ML estimates for real and hypothetical materials.

Formula & Symmetry & Method & Remark & Result \\
\hline
cubic Al (111)/rhombohedral KLuS$_{2}$ (10-14) junction & - & ML-r2SCAN+rVV10 & this method failed a lab check & work of separation 0.58 J/m² \\
Ca$_{4}$Ni$_{2}$RhC$_{5}$ & C2/m & ML-r2SCAN & - & bulk modulus 84 GPa \\